formula; space group; case; theory; remark; result
InAs/Al0.875Ga0.125Sb on InP(001); -; -; ML-HSE06 + SOC; this method failed a lab check; ΔEv (first layer relative to the second layer) -0.38 eV
Cr5Rh6Ga; Immm; -; ML-DFT-r2SCAN; -; plasma frequency ωp 2.85 eV
NbZnAg4; P21/m; -; ML-DFT-r2SCAN; -; G-modulus 35.7 GPa
tetragonal tungsten disilicide (110)/tetragonal tin dioxide (100); -; -; ML-r2SCAN+rVV10; this method failed a lab check; ideal work of separation 2.14 J/m2
Ba2CeThAs2P2; P-1; -; ML-DFT-HSE06; -; clamped-ion dielectric permittivity ε(∞) 12.4
Si0.53125Ge0.46875/In0.6875Al0.3125P on Ge(110); -; -; ML-HSE06 + SOC; this method failed a lab check; ΔEv (first layer relative to the second layer) 0.69 eV
amorphous SiO2/HfO2 with an oxide layer of 75% Ho and 25% Yb; -; -; ML-DFT-r2SCAN; "a learned potential made the glass; this method failed a lab check; the HfO2 is largely crystalline"; threshold voltage shift -0.337 V
LiRaGaF6; P312; F self-interstitial (F_i); ML-r2SCAN with HSE06 band edges; further charges may be stable; (0/-) charge transition level above the VBM 2.62 eV